A fitted model's guesses for possibly hypothetical materials (not calculations):

ML-r2SCAN+rVV10 gives Cd and Ca on each other's sites in tetragonal CaCdGe$_2$As$_4$ (I-4) (charge: 0) an energy cost of swapping two nearby atoms of 0.16 eV.
ML-r2SCAN meta-GGA gives Ni-B-Co metallic glass (19 at.% B and 6 at.% Co, balance Ni) (remark: a learned potential made the glass) a density of 8.49 g/cm³.
ML-r2SCAN+rVV10 with HSE06 band edges predicts that cubic Ag$_3$PO$_4$ (100) covered by C15 YPt$_2$ (100) (remark: this method failed a lab check) has a Schottky barrier Φ$_n$ of 0.19 eV.
ML-r2SCAN+rVV10 gives Cmcm TiSi2(010) on Cmce Ba5Sb4(100) (remark: this method failed a lab check) a work of separation of 1.50 J m⁻².